Crystal	Functional	Remark	Work of separation [J/m²]
N-terminated Ta<sub>2</sub>N(0001) (ε-Fe2N structure)–Al<sub>3</sub>Sc(111) interface	ML-r2SCAN+rVV10	this method failed a lab check	2.6
CoAl(110) on C(0001) (graphite structure)	ML-r2SCAN+rVV10	this method failed a lab check	0.4
HfSi<sub>2</sub>(101) (C49 structure)–CuZn(110) interface	ML-r2SCAN+rVV10	this method failed a lab check	2.5
TiO2-terminated SrTiO<sub>3</sub>(001) (cubic perovskite structure)–Ta(110) interface	ML-r2SCAN+rVV10	this method failed a lab check	2.8
PtSi(210) (MnP structure)–Tl(0001) interface	ML-r2SCAN+rVV10	this method failed a lab check	1.4
W<sub>2</sub>C(101) (ζ-Fe2N structure)–Ir(111) interface	ML-r2SCAN+rVV10	this method failed a lab check	4.6
RuB<sub>2</sub>(110) (ruthenium diboride structure)–Mo(110) interface	ML-r2SCAN+rVV10	this method failed a lab check	5.0
Mo<sub>2</sub>N(001) (anti-anatase structure)–Al(111) interface	ML-r2SCAN+rVV10	this method failed a lab check	2.8
TaN-terminated Ta<sub>2</sub>N(11−21) (ε-Fe2N structure)–Ni(001) interface	ML-r2SCAN+rVV10	this method failed a lab check	4.6
Pb(001) on SrVO3(110) (cubic perovskite structure)	ML-r2SCAN+rVV10	this method failed a lab check	0.5
RhSi(110) (FeSi structure)–Zn(0001) interface	ML-r2SCAN+rVV10	this method failed a lab check	1.7
In(101) on Ga2O3(010) (β-gallia structure)	ML-r2SCAN+rVV10	this method failed a lab check	1.3
BaWO<sub>4</sub>(001) (scheelite structure)–Pb(001) interface	ML-r2SCAN+rVV10	this method failed a lab check	0.3
TiC(001) (rock salt structure)–Sc(0001) interface	ML-r2SCAN+rVV10	this method failed a lab check	3.2
ZnWO<sub>4</sub>(010) (wolframite structure)–Pt(001) interface	ML-r2SCAN+rVV10	this method failed a lab check	0.9
Nb<sub>2</sub>C(01−11) (anti-CdI2 structure)–Ni(001) interface	ML-r2SCAN+rVV10	this method failed a lab check	4.4
TiSi<sub>2</sub>(010) (C54 structure)–Fe(110) interface	ML-r2SCAN+rVV10	this method failed a lab check	3.9
ZrN(001) (rock salt structure)–La(001) interface	ML-r2SCAN+rVV10	this method failed a lab check	1.8
Ta-terminated Ta<sub>2</sub>N(10−11) (ε-Fe2N structure)–Pt(001) interface	ML-r2SCAN+rVV10	this method failed a lab check	6.0
Hf-terminated SrHfO<sub>3</sub>(101) (orthorhombic perovskite structure)–Tl(0001) interface	ML-r2SCAN+rVV10	this method failed a lab check	0.7
BaO-terminated BaTiO<sub>3</sub>(001) (cubic perovskite structure)–CoAl(110) interface	ML-r2SCAN+rVV10	this method failed a lab check	0.7
NaF(001) (rock salt structure)–CuZn(110) interface	ML-r2SCAN+rVV10	this method failed a lab check	0.3
Ti-terminated Ti<sub>2</sub>GaC(0001) (211 MAX structure)–Ir(111) interface	ML-r2SCAN+rVV10	this method failed a lab check	6.3
Ta<sub>2</sub>C(01−12) (anti-CdI2 structure)–RuAl(110) interface	ML-r2SCAN+rVV10	this method failed a lab check	3.9
W<sub>2</sub>B(101) (CuAl2 structure)–Ce(001) interface	ML-r2SCAN+rVV10	this method failed a lab check	3.9
Al-terminated Ti<sub>2</sub>AlN(0001) (211 MAX structure)–In(101) interface	ML-r2SCAN+rVV10	this method failed a lab check	1.5
V-terminated VB<sub>2</sub>(0001) (aluminium diboride structure)–Cr(110) interface	ML-r2SCAN+rVV10	this method failed a lab check	5.0
Ti-terminated PbTiO<sub>3</sub>(100) (tetragonal perovskite structure)–Re(0001) interface	ML-r2SCAN+rVV10	this method failed a lab check	1.9
Al(111) on SrO-ended SrTiO3(001) (cubic perovskite structure)	ML-r2SCAN+rVV10	this method failed a lab check	0.9
Ca-terminated CaTiO<sub>3</sub>(010) (orthorhombic perovskite structure)–CuAu(101) interface	ML-r2SCAN+rVV10	this method failed a lab check	0.9
Pt(111) on Si-ended W5Si3(110) (W5Si3 structure)	ML-r2SCAN+rVV10	this method failed a lab check	4.2
Ga(010) on La2SiO5(−101) (X1 oxyorthosilicate structure)	ML-r2SCAN+rVV10	this method failed a lab check	0.8